Calculated results with some random noise added

Compound; Symmetry; Case; Method; Remark; Result
hexagonal GaN; -; lithium substituting for gallium next to an extra, interstitial hydrogen atom; approximate HSE06; -; transition level above valence band (0/-1) 0.7 eV
SiO2; P3221; Be_int carrying total charge +2, α-quartz; approximate r2SCAN; -; migration enthalpy (along [0 0 1]) 0.42 eV
β-Ga2O3; -; F_O-V_O pair with charge +1; approximate HSE06; -; migration energy (along [0 1 0]) 3.45 eV
polar orthorhombic HfO2; -; C substituting for O as a nearest neighbour of one C atom in place of a host O atom; approximate HSE06; a level of C_O–C_O may be missing; binding energy of the complex formed via C_O(-1) + C_O(-1) → C_O–C_O(-2) 2.8 eV
silicon; -; Ge-on-Si substitution directly beside Te at a site normally held by Si; approximate HSE06; -; energy of the +2/+1 transition above the valence band top 0.59 eV
HfZrO4; Pc; S migration by the interstitial mechanism, ordered ferroelectric, charge +2; approximate HSE06; -; migration enthalpy (along [1 0 0]) 1.39 eV
corundum (Al2O3); -; F on O's site next to Ga on Al's site; approximate HSE06; -; transition level below conduction band (+1/-1) 1.11 eV
rutile GeO2; -; N_O substitutional defect and an empty O lattice site on neighbouring sites; approximate HSE06; -; fixed-charge binding energy for N_O(0) + v_O(+2) → N_O–v_O(+2) 0.21 eV
4H-SiC; -; vacancy on the C sublattice and the N_C substitutional defect on neighbouring sites; approximate HSE06; -; E(+2/+1) − E_VBM 1.01 eV
fluorite-type CoSi2; -; vacancy-mediated Ge_Si (V_Si partner); approximate r2SCAN; -; energy barrier for diffusion (excluding formation) (in all three dimensions) 2.31 eV
zinc-blende ZnTe; -; vacancy-assisted Se on Te sites (with V_Te), q = 0; approximate r2SCAN; -; activation energy for migration (in all three dimensions) 1.97 eV
diamond; -; complex of arsenic replacing a carbon atom and interstitial hydrogen; approximate HSE06; As_C–H_i(+2) is lower with its parts further apart; binding energy (positive if they attract) (Fermi level at the valence band's top) -1.2 eV
Y2O3; Ia-3; Si migration by the interstitial mechanism, bixbyite, charge +4; approximate r2SCAN; -; activation energy for migration (in all three dimensions) 3.58 eV
GaSb-I; -; Si at a site normally held by Sb immediately neighbouring an interstitial H atom; approximate HSE06; -; binding energy (positive if they attract) (Fermi level at the valence band's top) 0.8 eV
monoclinic ZrO2; P21/c; Sc on the Zr site paired with a V_O vacancy; approximate HSE06; -; E_C − ε(0/-1) 0.82 eV
β-Si3N4; -; Al on the Si site next to Ti in place of one Si atom; approximate HSE06; -; fixed-charge binding energy (q = -1) -0.19 eV